Estimates for ideal, clean interfaces

| compound | theory | remark | ideal work of separation (W_sep) [J/m2] |
|---|---|---|---|
| hexagonal GaN(10-10)/trigonal Nd2O2Se(0001) interface | ML-estimated r2SCAN+rVV10 | - | 1.34 |
| rhombohedral Ni3Se2(11-20)/TiSi2(001) [Fddd] interface | ML-estimated r2SCAN+rVV10 | - | 3.79 |
| CsCl-type TbMg(100)/hexagonal Zr5Ge3(10-10) interface | ML-estimated r2SCAN+rVV10 | - | 2.7 |
| cubic LaRh2(100)/α-B6O(01-12) interface | ML-estimated r2SCAN+rVV10 | this method failed a lab check: work of separation | 3.99 |